A fitted model's guesses for possibly hypothetical materials (not calculations)

amorphous As32Ga8Si42S18
functional: ML-hybrid DFT (HSE06)
remark: a learned potential made the glass
estimated E_g excluding tail states: 2.0 eV

amorphous Te₇₂Ge₁₇Sb₁₁
functional: ML-hybrid DFT (HSE06)
remark: a learned potential made the glass
estimated E_g excluding tail states: 1.2 eV

amorphous Si52Y27Al21 oxynitride with 20% N
functional: ML-DFT (r2SCAN)
remark: a learned potential made the glass
estimated energy gap including band tails: 3.8 eV

amorphous Y₂O₃–La₂O₃–GeO₂ (37.9 mol% Y₂O₃, 34.5 mol% La₂O₃, 27.6 mol% GeO₂)
functional: ML-hybrid DFT (HSE06)
remark: a learned potential made the glass
estimated energy gap including band tails: 4.9 eV

amorphous Se₆₄As₂₇Al₉
functional: ML-r2SCAN+D3
remark: a learned potential made the glass
estimated E_g excluding tail states: 1.7 eV

amorphous Se₅₄Ge₂₄As₁₆Si₆
functional: ML-hybrid DFT (HSE06)
remark: a learned potential made the glass
estimated E_g excluding tail states: 2.1 eV

amorphous Sc₂O₃–SiO₂–TiO₂–Al₂O₃ (33.3 mol% Sc₂O₃, 40.3 mol% SiO₂, 20.8 mol% TiO₂, 5.6 mol% Al₂O₃)
functional: ML-hybrid DFT (HSE06)
remark: a learned potential made the glass
estimated energy gap including band tails: 4.7 eV

amorphous Ge35As9Si10Se46
functional: ML-hybrid DFT (HSE06)
remark: a learned potential made the glass
estimated E_g excluding tail states: 1.9 eV